Sr3H3N in P21/c, #14 | ML-r²SCAN | electronic permittivity by r2SCAN 4.41